# Surrogate-model predictions for possibly hypothetical materials (not calculations)

[ML-r2SCAN+rVV10] a-B–Mg–Ti–O (35.8 at.% B, 2.8 at.% Mg, 1.6 at.% Ti and 59.8 at.% O) (remark: a learned potential made the glass): ρ = 2.05 g/cm³
[ML-r2SCAN meta-GGA] MoTiB metallic glass (atomic ratio Mo:Ti:B = 50:11:39) (remark: a learned potential made the glass; the modulus is about 15% above a fully relaxed glass's): Young's modulus E = 255 GPa
[ML-HSE06 hybrid DFT] Li2KBO3 [P1], Si_B (remark: further charges may be stable): acceptor level (0/-) above E_v = 4.31 eV
[ML-r2SCAN meta-GGA] S2AuN [C2/m]: shear modulus of elasticity = 8.2 GPa
[ML-r2SCAN+rVV10] rhombohedral NaTmS2(10-14) deposited on tetragonal Y2Ge2O7(100) (remark: this method failed a lab check): W_sep = 1.00 J/m²
[ML-r2SCAN meta-GGA] Ru4Pd3MoNi4Ta4 [Pmmm]: intraband plasma frequency = 3.22 eV
[ML-RPBE] SnGaLi2 [F-43m], (111) facet: RPBE adsorption energy of CO = -0.29 eV
[ML-r2SCAN with HSE06 band edges] FeSi on Si(110) (remark: this method failed a lab check): φ_Bn = 0.48 eV
[ML-r2SCAN meta-GGA] K2ClF2 [Fddd]: hole mass = 7.9 m_0
[ML-HSE06 hybrid DFT] Ti5Tl8O14 [R-3c]: estimated E_gap = 2.98 eV
[ML-r2SCAN+rVV10] Rh(001) on Sc2O3(110) (bixbyite structure) (remark: this method failed a lab check): W_sep = 1.67 J/m²
[ML-r2SCAN meta-GGA] SrCaZr2Sb4 [Pm], (001) surface: electron work function = 2.50 eV